Calculated results with some random noise added

## rock-salt zirconium nitride [Fm-3m, no. 225], He diffusing interstitially
approximate DFT-r2SCAN results
3D migration barrier: 1.31 eV

## bcc tantalum [Im-3m, no. 229], migration of the Pd_Ta–Vac_Ta pair
approximate DFT-r2SCAN results
3D migration barrier: 1.41 eV

## zinc-blende boron arsenide [F-43m, no. 216], Br diffusing interstitially, singly negative
approximate DFT-r2SCAN results
3D migration barrier: 0.73 eV

## polar orthorhombic hafnium oxide [Pca2_1, no. 29], migration of the Ti_Hf–Vac_Hf pair, net charge -4
approximate DFT-r2SCAN results
E_m along [0 0 1]: 1.94 eV